ML-r2SCAN gives Y2LuAl8 in P4/mmm a shear modulus of 62 GPa.